Surrogate-model predictions for real and hypothetical materials:

ML-r2SCAN with HSE06 band edges run on CuSe₂ contact to Ge(110) (remark: this method failed a lab check) finished: barrier height Φ_Bn = 0.4 eV
ML-r2SCAN with HSE06 band edges run on NbCo₂ contact to Ge(110) (remark: this method failed a lab check) finished: barrier height Φ_Bn = 0.5 eV
ML-r2SCAN with HSE06 band edges run on LaS contact to GaN(101̄0) (remark: this method failed a lab check) finished: barrier height Φ_Bn = 0.8 eV
ML-r2SCAN with HSE06 band edges run on TaV₂ contact to β-Ga₂O₃(001) (remark: this method failed a lab check) finished: barrier height Φ_Bn = 0.1 eV
ML-r2SCAN with HSE06 band edges run on Ta₂Se contact to GaN(0001) (remark: this method failed a lab check) finished: barrier height Φ_Bn = 0.2 eV
ML-r2SCAN with HSE06 band edges run on Mo₃Si contact to Ge(110) (remark: this method failed a lab check) finished: barrier height Φ_Bn = 0.5 eV
ML-r2SCAN with HSE06 band edges run on MgIn contact to Si(111), with interfacial Ga (remark: this method failed a lab check) finished: barrier height Φ_Bn = 0.6 eV
ML-r2SCAN with HSE06 band edges run on ScCu₂Ga contact to Cd₂SeTe(001) (remark: this method failed a lab check) finished: barrier height Φ_Bn = -0.3 eV
ML-r2SCAN with HSE06 band edges run on V₃Sn contact to Si(110) (remark: this method failed a lab check) finished: barrier height Φ_Bn = 0.4 eV
ML-r2SCAN with HSE06 band edges run on Nb₃Rh contact to Si(001), with interfacial In (remark: this method failed a lab check) finished: barrier height Φ_Bn = 0.5 eV
ML-r2SCAN with HSE06 band edges run on PdSn₄ contact to ZnO(0001) (remark: this method failed a lab check) finished: barrier height Φ_Bn = -0.1 eV
ML-r2SCAN with HSE06 band edges run on MoSi₂ contact to c-BN(001) (remark: this method failed a lab check) finished: barrier height Φ_Bn = 3.0 eV
ML-r2SCAN with HSE06 band edges run on ZrRuSi on c-BN(001) (remark: this method failed a lab check) finished: barrier height Φ_Bn = 3.3 eV
ML-r2SCAN with HSE06 band edges run on TaTe₂ contact to c-BN(001) (remark: this method failed a lab check) finished: barrier height Φ_Bn = 3.2 eV
ML-r2SCAN with HSE06 band edges run on MoN on BP(001) (remark: this method failed a lab check) finished: barrier height Φ_Bn = 1.2 eV
ML-r2SCAN with HSE06 band edges run on Zr5Ge3 on c-BN(110) (remark: this method failed a lab check) finished: barrier height Φ_Bn = 2.9 eV
ML-r2SCAN with HSE06 band edges run on ScIr contact to AlGaN₂(0001) (remark: this method failed a lab check) finished: barrier height Φ_Bn = 1.3 eV
ML-r2SCAN with HSE06 band edges run on Mg2Y on InGaP2(001) (remark: this method failed a lab check) finished: barrier height Φ_Bn = 0.5 eV
ML-r2SCAN with HSE06 band edges run on NbNi3 on 6H-SiC(000-1) (remark: this method failed a lab check) finished: barrier height Φ_Bn = 1.2 eV
ML-r2SCAN with HSE06 band edges run on PtPb₄ contact to c-BN(110) (remark: this method failed a lab check) finished: barrier height Φ_Bn = 2.1 eV
ML-r2SCAN with HSE06 band edges run on Ti₅Si₃ contact to H-terminated diamond(001) (remark: this method failed a lab check) finished: barrier height Φ_Bn = 4.9 eV
ML-r2SCAN with HSE06 band edges run on HfGe contact to InGaAs₂(001) (remark: this method failed a lab check) finished: barrier height Φ_Bn = -0.1 eV
ML-r2SCAN with HSE06 band edges run on Y3Ge5 on H-terminated diamond(001) (remark: this method failed a lab check) finished: barrier height Φ_Bn = 4.0 eV
ML-r2SCAN with HSE06 band edges run on NiSi₂ contact to diamond(001) (remark: this method failed a lab check) finished: barrier height Φ_Bn = 4.6 eV